According to ML-r2SCAN, Y3NbSe7 (Cmcm) has a G-modulus of 32.3 GPa.